crystal	functional	result
cubic AgBr (100)/triclinic Ca2V2O7 (001) interface	ML-r²SCAN+rVV10 with HSE06 band edges	valence-band edge of AgBr above that of Ca2V2O7 2.23 eV
cubic Li2O (111)/tetragonal CuGaSe2 (103) interface	ML-r²SCAN+rVV10 with HSE06 band edges	valence-band edge of Li2O above that of CuGaSe2 -1.24 eV
cubic BN (110)/orthorhombic Ca2SnO4 (101) interface	ML-r²SCAN+rVV10 with HSE06 band edges	valence-band edge of BN above that of Ca2SnO4 0.87 eV
rhombohedral Sr2NI (10-11)/tetragonal CuInS2 (101) interface, coincidence cell 2	ML-r²SCAN+rVV10 with HSE06 band edges	valence-band edge of Sr2NI above that of CuInS2 0.32 eV
cubic Sc4C3 (110)/tetragonal MgF2 (100) interface	ML-r²SCAN+rVV10 with HSE06 band edges	valence-band edge of Sc4C3 above that of MgF2 7.04 eV
rhombohedral GaGeTe (0001)/hexagonal PbI2 (0001) [4H polytype] interface	ML-r²SCAN+rVV10 with HSE06 band edges	valence-band edge of GaGeTe above that of PbI2 1.86 eV
Fddd RuAl2(101) on Pnma SrZrO3(001)	ML-r²SCAN+rVV10 with HSE06 band edges	valence-band edge of RuAl2 above that of SrZrO3 4.49 eV
tetragonal Ba2ZnN2 (001)/cubic CaS (100) interface	ML-r²SCAN+rVV10 with HSE06 band edges	valence-band edge of Ba2ZnN2 above that of CaS 0.84 eV
cubic K3OI (100)/tetragonal HgCdTe2 (001) [zincblende (100)] interface	ML-r²SCAN+rVV10 with HSE06 band edges	valence-band edge of K3OI above that of HgCdTe2 -0.42 eV
rhombohedral AgScO2 (01-12)/cubic Ge (111) interface	ML-r²SCAN+rVV10 with HSE06 band edges	valence-band edge of AgScO2 above that of Ge -2.31 eV
cubic C (110)/cubic LaAlO3 (110) interface	ML-r²SCAN+rVV10 with HSE06 band edges	valence-band edge of C above that of LaAlO3 2.10 eV
Cc Ga2Se3(010) on P42/mnm SnO2(110)	ML-r²SCAN+rVV10 with HSE06 band edges	valence-band edge of Ga2Se3 above that of SnO2 2.68 eV